ML estimates for materials that may not exist (not simulated directly).

Task: estimate the ML-r2SCAN result for Mo3Ni2Sn2 in R-3m, #166.
Answer: C33 283 GPa